# Approximate values from a learned model for real and hypothetical materials (not first-principles results)

When Fd-3m LaRu2(100) on P-3m1 La2O3(0001) is calculated with ML-r²SCAN+rVV10, the minimum interfacial distance is 2.07 Å.
When Sr3Ca2YZr6 in C2/m is calculated with ML-r²SCAN+rVV10, the electronic density of states at the Fermi level N(EF) is 0.91 per eV per atom.
We ran ML-r2SCAN on Bi2V3S6 in P63/mcm and found that its P-wave velocity VP is 4.12 km/s.
We ran ML-r²SCAN+U and HSE06 on MoP4O12 in C2/c and found that its frequency of the highest polar LO mode is 1376 cm-1.
When Sr2Ru2B2C in C2/m is calculated with ML-r2SCAN, the ε2 at 633 nm is 9.6.
We ran ML-r2SCAN on Ca2Mn2N3 in C2/m and found that its spin polarization at the Fermi level is 17 %.
We ran ML-r2SCAN on Ag2BeGeSe4 in I-4 and found that its effective mass of conduction electrons within the a–b plane is 0.158 m₀.
When Ba2HgSe2 in Cmcm is calculated with ML-HSE06, the predicted direct gap Eg,dir with spin-orbit coupling included is 1.75 eV.
When GdTiVO5 in P21 is calculated with ML-r²SCAN+U, the largest local moment is 6.9 μ_B.
We ran ML-r2SCAN on Na3Ca3AlP4 in P63mc and found that its specific heat capacity at constant volume cV (T = 298 K) is 0.738 J/g·K.
When La16Ti6FeO40 in I41md is calculated with ML-r²SCAN+U shifted to the HSE06 gap, the direct absorption onset at α = 1 μm⁻¹ is 1.86 eV.
When Hf2In3Te6H3 in P-1 is calculated with ML-r²SCAN+rVV10 shifted to the HSE06 gap, the predicted absorption onset relative to the band gap is 0.369 eV.